Machine-learning estimates, not calculations

compound  functional  remark  work of separation [J/m2]
Co(0001) on V-ended VB2(0001) (aluminium diboride structure)  ML-predicted r2SCAN+rVV10  this method has passed no lab check, and failed one on pairs that react  5.35
P-62m tantalum nitride (10-11)/P-43m Cu3VS4(110) interface  ML-predicted r2SCAN+rVV10  this method failed a lab check: work of separation  1.49
Pm-3m BaNbO3(100)/P42/mnm tin dioxide (110) interface  ML-predicted r2SCAN+rVV10  this method failed a lab check: work of separation  1.85
R-3m Sr2NBr(10-14) on I41/amd CaCrO4(100)  ML-predicted r2SCAN+rVV10  -  0.68
P6/mmm magnesium diboride (0001)/Immm CsS(011) interface  ML-predicted r2SCAN+rVV10  this method failed a lab check: work of separation  0.58
R-3m RbLuO2(0001)/Fddd silver sulfate (001) interface  ML-predicted r2SCAN+rVV10  -  0.49
Pm-3m TiRu(110)/R-3m RbLaS2(0001) interface  ML-predicted r2SCAN+rVV10  this method failed a lab check: work of separation  0.35
P63/mmc dysprosium(0001)/Fm-3m potassium bromide (110) interface  ML-predicted r2SCAN+rVV10  this method failed a lab check: work of separation  0.5